Machine-learning estimates, not calculations

film of TaAs2(20-1) on MgCu2(100)
functional: ML-r²SCAN+rVV10
work of separation: 2.2 J/m²

film of Ta3N5(001) on AlGaN2(010) [wurtzite (10-10)]
functional: ML-r²SCAN+rVV10
work of separation: 1.82 J/m²

film of HfRu(100) on AgI(100)
functional: ML-r²SCAN+rVV10
remark: this method failed a lab check: work of separation
work of separation: 2.07 J/m²

P4/nmm ZrSiSe(001) on Pm-3m Ti3InN(100)
functional: ML-r²SCAN+rVV10
work of separation: 1.65 J/m²

film of TaC(100) on fcc Co(110)
functional: ML-r²SCAN+rVV10
work of separation: 2.78 J/m²

film of TmTl(111) on Ti6O(10-10)
functional: ML-r²SCAN+rVV10
work of separation: 3.04 J/m²

film of YGa2(11-20) on ScTaO4(010)
functional: ML-r²SCAN+rVV10
remark: this method failed a lab check: work of separation
work of separation: 0.95 J/m²

film of HfH2(101) on AlSb(110)
functional: ML-r²SCAN+rVV10
remark: this method failed a lab check: work of separation
work of separation: 1.26 J/m²

film of Ge2As2Te5(0001) on Nd2O2S(0001)
functional: ML-r²SCAN+rVV10
work of separation: 0.48 J/m²

film of PdHg(101) on Nb(110)
functional: ML-r²SCAN+rVV10
work of separation: 3.3 J/m²

film of AlAs(111)A on ZnSe(111)B
functional: ML-r²SCAN+rVV10
work of separation: 1.97 J/m²

Fm-3m ScSb(100) on P-62m TaN(11-20)
functional: ML-r²SCAN+rVV10
work of separation: 1.25 J/m²

film of Al(100) on Ag3Sn(100)
functional: ML-r²SCAN+rVV10
work of separation: 1.8 J/m²

film of Ni(100) on cubic ZrO2(110)
functional: ML-r²SCAN+rVV10
remark: this method failed a lab check: work of separation
work of separation: 1.94 J/m²

film of CaBr2(110) on ZnTe(110)
functional: ML-r²SCAN+rVV10
work of separation: 0.28 J/m²

Fm-3m LaS(100) on Fm-3m ZrC(100)
functional: ML-r²SCAN+rVV10
work of separation: 1.21 J/m²

film of Zr3Si(110) on NdScO3(100)
functional: ML-r²SCAN+rVV10
remark: this method failed a lab check: work of separation
work of separation: 2.29 J/m²

film of InGaSb2(100) [zincblende (110)] on LiO(10-12)
functional: ML-r²SCAN+rVV10
work of separation: 0.99 J/m²

film of NbAu2(10-11) on Mg(0001)
functional: ML-r²SCAN+rVV10
work of separation: 2.63 J/m²

film of Sr2ZnN2(001) on SmSF(001)
functional: ML-r²SCAN+rVV10
work of separation: 1.05 J/m²

film of ScAs(100) on hexagonal Co(10-10)
functional: ML-r²SCAN+rVV10
work of separation: 2.56 J/m²

Fm-3m Ag(110) on P63/mmc Os(0001)
functional: ML-r²SCAN+rVV10
work of separation: 2.95 J/m²

film of YbIn(100) on Ba2CaWO6(001)
functional: ML-r²SCAN+rVV10
remark: this method failed a lab check: work of separation
work of separation: 1.66 J/m²

Fm-3m Co(111) on Pm-3m CsPbBr3(100)
functional: ML-r²SCAN+rVV10
remark: this method failed a lab check: work of separation
work of separation: 1.09 J/m²

film of Mo3Ga(110) on monoclinic HfO2(10-1)
functional: ML-r²SCAN+rVV10
remark: this method failed a lab check: work of separation
work of separation: 2.42 J/m²

film of SnTe(110) on Sr3BiN(110)
functional: ML-r²SCAN+rVV10
work of separation: 0.71 J/m²

anti-CdI2-type Nb2C(01−11) with an Ag(111) overlayer
functional: ML-r²SCAN+rVV10
remark: this method has passed no lab check, and failed one on pairs that react
work of separation: 2.42 J/m²

orthorhombic perovskite-type LaGaO3(010) with a Ru(0001) overlayer
functional: ML-r²SCAN+rVV10
remark: this method failed a lab check: a work of adhesion's change between two substrates
work of separation: 2.24 J/m²

film of PrMg(110) on LuPd(100)
functional: ML-r²SCAN+rVV10
work of separation: 2.39 J/m²

film of RbBr(110) on NdScO3(100)
functional: ML-r²SCAN+rVV10
work of separation: 0.56 J/m²

film of V2AlC(0001) on CdUO4(010)
functional: ML-r²SCAN+rVV10
remark: this method failed a lab check: work of separation
work of separation: 3.04 J/m²

P21/c MoO2(010) on P21212 As2SO6(001)
functional: ML-r²SCAN+rVV10
remark: this method failed a lab check: work of separation
work of separation: 0.53 J/m²